According to ML-r2SCAN, La12CoIr6 (R-3) has a bulk modulus of 50 GPa.

At the ML-r2SCAN level, HoRu2Cu2 (I4/mmm, no. 139) shows a bulk modulus of 156 GPa.

According to ML-r2SCAN, Ti3Nb2Ga2 (R-3m, no. 166) has a bulk modulus of 136 GPa.

At the ML-r2SCAN level, Cs9K2Hf6AgO18 (P21, no. 4) shows a bulk modulus of 36 GPa.

At the ML-r2SCAN+rVV10 level, Mg4Sc7TiAl4 (P4/mmm) shows a bulk modulus of 67 GPa.

At the ML-r2SCAN+rVV10 level, Na5Ce3Te8 (R-3m, no. 166) shows a bulk modulus of 30 GPa.

At the ML-r2SCAN level, HfAl14Hg7GeS31 (P-1, no. 2) shows a bulk modulus of 41 GPa.

According to ML-r2SCAN, ZrScSb5O13 (P-6m2, no. 187) has a bulk modulus of 130 GPa.